Surrogate-model predictions

* Na(110)/LiTa₃O₈(110) interface: ML-estimated r2SCAN+rVV10 (remark: this method failed a lab check: work of separation) separation work 1.2 J m-2
* AuZn(110)/Tc(10-11) interface: ML-estimated r2SCAN+rVV10 separation work 3.7 J m-2
* YSi(001)/Co₂B(110) interface: ML-estimated r2SCAN+rVV10 separation work 3.5 J m-2
* CoSi(100)/AlB₂(10-12) interface: ML-estimated r2SCAN+rVV10 separation work 3 J m-2
* MgAu(111)/TlBiTe₂(0001) interface: ML-estimated r2SCAN+rVV10 (remark: this method failed a lab check: work of separation) separation work 0.8 J m-2
* IrF₃(10-11)/SrTe(100) interface: ML-estimated r2SCAN+rVV10 separation work 1.5 J m-2
* CuPd(110) deposited on B-terminated aluminium diboride-type NbB₂(0001): ML-estimated r2SCAN+rVV10 (remark: this method has passed no lab check, and failed one on pairs that react) ideal work of separation (W_sep) 3.7 J m-2
* NbAs(101)/trigonal La₂O₃(0001) interface: ML-estimated r2SCAN+rVV10 (remark: this method failed a lab check: work of separation) separation work 1.4 J m-2
* LaMg(100)/NaN₃(01-12) interface: ML-estimated r2SCAN+rVV10 (remark: this method failed a lab check: work of separation) separation work 0.6 J m-2
* Pm-3m ZrRh3(100) on Fd-3m Si(100): ML-estimated r2SCAN+rVV10 (remark: this method failed a lab check: work of separation) separation work 5.6 J m-2
* Hf₃Si₂(110)/GdTaO₄(010) interface: ML-estimated r2SCAN+rVV10 (remark: this method failed a lab check: work of separation) separation work 2.2 J m-2
* Mg(10-10)/Cu₂ZnSiS₄(110) interface: ML-estimated r2SCAN+rVV10 (remark: this method failed a lab check: work of separation) separation work 0.8 J m-2